Machine-learning estimates for real and hypothetical materials:

Within ML-r2SCAN, Pb on AlGaN2(000-1) is found to have an interfacial energy of 1.84 J/m2.